Predictions of a model fitted to DFT (not calculations)

InP/Hg₀.₀₆₂₅Cd₀.₉₃₇₅S₀.₃₁₂₅Se₀.₆₈₇₅ heterojunction (substrate: In₀.₇₅Al₀.₂₅P(001)) by ML-HSE06 + SOC (remark: this method failed a lab check) => Ev(InP) - Ev(Hg₀.₀₆₂₅Cd₀.₉₃₇₅S₀.₃₁₂₅Se₀.₆₈₇₅) 0.34 eV
orthorhombic Sm₃Ni₃Sb₄ (Pmm2, #25) by ML-r²SCAN (remark: 4f levels left out) => predicted Eg 0.00 eV